Neural-network predictions (not calculations).

ML-r2SCAN+rVV10 predicts that Ge$_{2}$S$_{3}$ (space group Cmcm, No. 63) has a m$_{e}$* of 0.6 m_0.
ML-r2SCAN+rVV10 gives amorphous gallium lutetium oxynitride (Ga$_{0.59}$Lu$_{0.41}$O$_{1.091}$N$_{0.273}$) (remark: a learned potential made the glass) a tensile modulus of 115 GPa.